Estimated by a model fitted to DFT

{"formula": "Cmcm YGe3(010) on Fd-3m ZnCr2O4(100)", "xc": "estimated r2SCAN+rVV10", "remark": "this method failed a lab check: work of separation", "work of separation [J/m2]": 3.1}
{"formula": "tetragonal KN3 (100) covered by cubic CdSe (110)", "xc": "estimated r2SCAN+rVV10", "work of separation [J/m2]": 0.4}
{"formula": "pyrite-type CuS2 (100) covered by CrB-type NiB (010)", "xc": "estimated r2SCAN+rVV10", "work of separation [J/m2]": 1.2}
{"formula": "fcc Ag (111) covered by rhombohedral B13C2 (0001)", "xc": "estimated r2SCAN+rVV10", "work of separation [J/m2]": 2.2}
{"formula": "zinc-blende AlSb (110) covered by rhombohedral RbErS2 (10-14)", "xc": "estimated r2SCAN+rVV10", "work of separation [J/m2]": 0.5}
{"formula": "cubic SrSe (100) covered by rhombohedral MoB2 (10-14)", "xc": "estimated r2SCAN+rVV10", "remark": "this method failed a lab check: work of separation", "work of separation [J/m2]": 0.9}
{"formula": "rhombohedral KLaO2 (0001) covered by β-W (111)", "xc": "estimated r2SCAN+rVV10", "remark": "this method failed a lab check: work of separation", "work of separation [J/m2]": 0.5}
{"formula": "cubic LaSn3 (111) covered by MAX-phase Ti2GaN (0001)", "xc": "estimated r2SCAN+rVV10", "work of separation [J/m2]": 3.2}
{"formula": "Pm-3n Mo3Si(110) on Pm-3m MgAu(110)", "xc": "estimated r2SCAN+rVV10", "work of separation [J/m2]": 2.8}
{"formula": "R-3m PdCoO2(0001) on I-42d CuGaTe2(110)", "xc": "estimated r2SCAN+rVV10", "remark": "this method failed a lab check: work of separation", "work of separation [J/m2]": 2.6}
{"formula": "hexagonal ZnO (10-10) covered by CsCl-type TlCl (100)", "xc": "estimated r2SCAN+rVV10", "work of separation [J/m2]": 0.5}
{"formula": "Imm2 Cu2SnTe3(010) on Pnma Cr3C2(101)", "xc": "estimated r2SCAN+rVV10", "work of separation [J/m2]": 1.9}
{"formula": "fluorite CaF2 (111) covered by L12 Ni3Si (111)", "xc": "estimated r2SCAN+rVV10", "remark": "this method failed a lab check: work of separation", "work of separation [J/m2]": 0.5}
{"formula": "anti-ThCr2Si2-type La2BiO2 (103) covered by orthorhombic FeB (110)", "xc": "estimated r2SCAN+rVV10", "work of separation [J/m2]": 1.4}
{"formula": "cubic La (110) covered by cubic LaZn (110)", "xc": "estimated r2SCAN+rVV10", "work of separation [J/m2]": 1.8}
{"formula": "tetragonal Co2B (101) covered by orthorhombic SrSn (001)", "xc": "estimated r2SCAN+rVV10", "work of separation [J/m2]": 2.1}